Machine-learning estimates, not calculations

- film of Zn(101̄0) on Bi(011̄2): ML-r²SCAN+rVV10 work of separation 0.94 J/m²
- film of NbAs(001) on ThIr₅(101̄0): ML-r²SCAN+rVV10 work of separation 5.42 J/m²
- Co(0001) on W5Si3(101) (W5Si3 structure): ML-r²SCAN+rVV10 (remark: this method has passed no lab check, and failed one on pairs that react) work of separation 4.29 J/m²
- film of Ru(101̄1) on t-ZrO₂(101): ML-r²SCAN+rVV10 (remark: this method failed a lab check: work of separation) work of separation 1.7 J/m²
- P4/mmm SrNb4O6(001) on I4/mmm Pt2Si(101): ML-r²SCAN+rVV10 work of separation 1.77 J/m²
- P-62m Pd2Ge(11-21) on Pm-3m YbIn(110): ML-r²SCAN+rVV10 work of separation 2.44 J/m²
- Pm-3m Cu3Au(111) on P6/mmm ZrB2(10-11): ML-r²SCAN+rVV10 work of separation 3.17 J/m²
- film of BaCu₂O₂(112) on AlGaN₂(010) [wurtzite (10-10)]: ML-r²SCAN+rVV10 work of separation 1.65 J/m²